| compound | theory | remark | effective work function [eV] |
|---|---|---|---|
| film of Cr₃Rh on a-HfO₂ | ML-DFT-r2SCAN | a learned potential made the glass; this method failed a lab check | 4.08 |